We used a machine-learned model to estimate what the named method would give for every value below; these are not calculations or measurements. Some random noise has been added.

Applied to copper(001) on C-terminated tungsten carbide (0001) with fluorine at a coverage of 0.44 ML trapped beneath the film (remark: not checked against measurements), surrogate r²SCAN gives the work of separation (relaxed, with the impurity staying on whichever surface gives the lower energy) as 1.44 J m-2.
Method: surrogate r2SCAN+rVV10; property: separation energy per unit area (after relaxation, impurity kept on the side that minimizes the energy); structure: scandium(0001) in contact with disilicon dinitride oxide (110) across an interface containing 1.40 ML of carbon (remark: this method failed its lab check); value: about 1.33 J m-2.
For rutile-type titanium dioxide (110) coated with Cu₃Au(111), with 9.4 atoms/nm² of zirconium at the boundary (remark: not checked against measurements), surrogate r²SCAN gives the film-substrate work of separation (including relaxation, with the impurity remaining on the surface where it is more stable) as 3.2 J m-2.
Checked the surrogate r2SCAN+rVV10 relaxed adhesion energy (work per area to split the interface, minimized over which surface keeps the impurity) for a film of strontium(111) on N-terminated ditantalum nitride (1̄21̄1) with 1.1e15 fluorine atoms per square centimetre at the interface (remark: this method has passed no lab check, and failed one on pairs that react) and got 1.5 J m-2.
In the case of rhodium(111) deposited over carbon at 13.3 atoms per nm² on lanthanum oxyorthosilicate (100) (remark: not checked against measurements), the relaxed separation energy per unit area from surrogate r²SCAN is 0.8 J m-2.
The value we adopt for the surrogate r²SCAN work of separation after relaxation of the interface between platinum(111) and yttrium oxyfluoride (0001) containing 1/4 ML of sulfur (remark: not checked against measurements) is about 0.15 J m-2.
The surrogate r²SCAN value of the work of adhesion (energy per area to part the interface into relaxed surfaces, leaving the impurity where the energy is lower) for the bismuth(0001)/palladium silicide (101̄1) interface with 7.0 atoms/nm² of chlorine (remark: not checked against measurements) is 0.12 J m-2.
The work of separation (relaxed separated slabs minus the joined interface, per unit area, with the impurity on its preferred side) that surrogate r2SCAN+rVV10 assigns to zinc(0001) on Ti-terminated Ti₂AlC(0001) with oxygen at a coverage of 0.44 ML trapped beneath the film (remark: this method has passed no lab check, and failed one on pairs that react) is 0.97 J m-2.
Result for a film of tungsten(110) on V-terminated trivanadium silicide (001) with oxygen at a dose of 9.2e14 cm^-2 at the interface (remark: this method has passed no lab check, and failed one on pairs that react), surrogate r2SCAN+rVV10 level, relaxed separation work: 2.43 J m-2.
For reference, the surrogate r²SCAN relaxed work of separation (impurity left on the energetically preferred surface) for osmium(0001) bonded to nickel germanide (111) with sulfur at an areal density of 12.3 nm^-2 in between (remark: not checked against measurements) is 0.3 J m-2.
The surrogate r2SCAN+rVV10 number for the interfacial work of separation of a film of platinum(111) on α-cristobalite-type silica(001) with nitrogen at a dose of 9.0e14 cm^-2 at the interface (remark: this method failed a lab check: a work of adhesion's change between two substrates) is 0.8 J m-2.
If you need the interfacial work of separation (both surfaces relaxed, impurity retained by the one that binds it more strongly) for bismuth(0001)/N-terminated tungsten carbide-type tantalum nitride (101̄2) with oxygen at 2.17 monolayer coverage between film and substrate (remark: not checked against measurements), surrogate r²SCAN gives 0.38 J m-2.
We consider silver(001) deposited over phosphorus at 0.67 monolayer coverage on ditungsten carbide (111) (remark: not checked against measurements), for which the surrogate r²SCAN separation energy per unit area (after relaxation, impurity kept on the side that minimizes the energy) is about 1.2 J m-2.
In this work, the work of separation for silver(001) deposited over 2.2e14 silicon atoms per square centimetre on Al-terminated Ti₂AlN(0001) (remark: this method has passed no lab check, and failed one on pairs that react) at the surrogate r2SCAN+rVV10 level is 2.5 J m-2.
Using surrogate r²SCAN, we find that the work of separation (relaxed, with the impurity staying on whichever surface gives the lower energy) for the titanium(0001)/tin dioxide (110) stack with silicon at 5.8 atoms per nm² between the layers (remark: not checked against measurements) is 3.6 J m-2.
Based on surrogate r²SCAN, the relaxed separation energy per unit area for the strontium(001)/zirconium carbide (001) stack with 7.0 hydrogen atoms per square nanometre between the layers (remark: not checked against measurements) is estimated at about 1.0 J m-2.
